Surrogate-model predictions

crystal & functional & remark & work of separation [J/m²] \\
\hline
NbN(10$\bar{1}$0) [P$\bar{6}$m2] covered by Tm(0001) [P6$_{3}$/mmc] & ML-predicted r²SCAN+rVV10 & - & 3.8 \\
P42/mnm TaO2(110) on P-3m1 TiTe2(0001) & ML-predicted r²SCAN+rVV10 & - & 0.5 \\
Sc$_{4}$C$_{3}$(110) [I$\bar{4}$3d] covered by ThRh$_{3}$(110) [Pm$\bar{3}$m] & ML-predicted r²SCAN+rVV10 & this method failed a lab check: work of separation & 3.9 \\
RuSb$_{2}$(010) [Pnnm] covered by Cu(111) [Fm$\bar{3}$m] & ML-predicted r²SCAN+rVV10 & this method failed a lab check: work of separation & 1.9 \\
ZnAl$_{2}$Se$_{4}$(001) [I$\bar{4}$] covered by Sr$_{3}$Ti$_{2}$O$_{7}$(001) [I4/mmm] & ML-predicted r²SCAN+rVV10 & - & 1.2 \\
Pb(001) on ZrO2(101) (tetragonal zirconia structure) & ML-predicted r²SCAN+rVV10 & this method failed a lab check: a work of adhesion's change between two substrates & 0.4 \\
V(110) [Im$\bar{3}$m] covered by Ni$_{3}$Sn$_{4}$(100) [C2/m] & ML-predicted r²SCAN+rVV10 & - & 3.7 \\
LaSF(001) [P4/nmm] covered by SrGa$_{4}$(112) [I4/mmm] & ML-predicted r²SCAN+rVV10 & this method failed a lab check: work of separation & 0.7 \\